Learned estimates of DFT results

## Cr7Ga2FeGeB3 (space group Cm)
ML-r2SCAN results
K_0: 136 GPa

## LuMo16O44 (space group P1, No. 1)
ML-r2SCAN+U results
predicted electronic band gap: 0.90 eV

## Bi3ScTa12O36 (space group Cm, No. 8), (010)-oriented surface
ML-r2SCAN results
specific surface energy: 1.07 J/m²

## Na2SnGeS4 (space group Pmn21), Sn on Na's site, in the growth that favours it most
ML-r2SCAN with HSE06 band edges results
remark: further charges may be stable
ΔH_f (E_F = E_VBM + E_g/2): 0.83 eV